Properties predicted by machine learning for possibly hypothetical materials.

We ran ML-r²SCAN+rVV10 on Ag2FeGaTe4 [P-4] and found that its static dielectric constant is 13.4.
We ran ML-r²SCAN and r²SCAN+rVV10 on Ba3CaIn4Te10Se4 [P-1] and found that its static dielectric constant is 16.6.
We ran ML-r²SCAN and r²SCAN+rVV10 on Ba8AgAs5 [I-4] and found that its static dielectric constant is 22.5.
When BiBaRuO6 [P312] is calculated with ML-r²SCAN and HSE06, the static dielectric constant is 15.0.
When MgSb2S4 [Pnma] is calculated with ML-r²SCAN and HSE06, the static dielectric constant is 28.1.
We ran ML-r²SCAN+D4 on CdSTeO6 [P-42_1m] and found that its static dielectric constant is 17.8.
We ran ML-r2SCAN meta-GGA on MgZn4Se5 [P3m1] and found that its static dielectric constant is 8.7.
We ran ML-r²SCAN+U and HSE06 on Ca2Hg4As6O21 [P2/c] and found that its static dielectric constant is 10.7.
When La6TeSe2O6 [Pbcn] is calculated with ML-r2SCAN meta-GGA, the static dielectric constant is 22.1.
When Ga2Hg3Te3S3 [P-3m1] is calculated with ML-r²SCAN and r²SCAN+rVV10, the static dielectric constant is 16.9.
When BaCa5Te6 [C2/m] is calculated with ML-r²SCAN and r²SCAN+rVV10, the static dielectric constant is 11.7.
When Cs2CuF4 [P2_1/c] is calculated with ML-r²SCAN and HSE06, the static dielectric constant is 6.8.
When NaZr3VCu4O13 [P-1] is calculated with ML-r²SCAN, with HSE06's ε∞, the static dielectric constant is 17.1.
We ran ML-r2SCAN meta-GGA on InTaF6 [Fm-3m] and found that its static dielectric constant is 9.3.
When Ba7ZnGe4Se6 [Cmmm] is calculated with ML-r²SCAN and r²SCAN+rVV10, the static dielectric constant is 15.3.
When In2MoO6 [I-42m] is calculated with ML-r2SCAN meta-GGA, the static dielectric constant is 16.0.
When CsSrCr7O16 [P21/m] is calculated with ML-r²SCAN+U and HSE06, the static dielectric constant is 12.3.
We ran ML-r²SCAN and r²SCAN+rVV10 on CsCdPS4 [Pnma] and found that its static dielectric constant is 7.5.
When WSeF2 [C2/c] is calculated with ML-r²SCAN+U and HSE06, the static dielectric constant is 8.5.
We ran ML-r²SCAN and r²SCAN+rVV10 on C13H12S2 [P-6] and found that its static dielectric constant is 3.75.
We ran ML-r²SCAN+U and HSE06 on MnHfSiO6 [P42nm] and found that its static dielectric constant is 18.8.
When Bi3YO6 [R-3] is calculated with ML-HSE06 hybrid DFT, the static dielectric constant is 31.2.
When BaZnOSe [P6_3mc] is calculated with ML-r2SCAN meta-GGA, the static dielectric constant is 11.3.
When PdGeSe3 [P4/nbm] is calculated with ML-r²SCAN and r²SCAN+rVV10, the static dielectric constant is 10.1.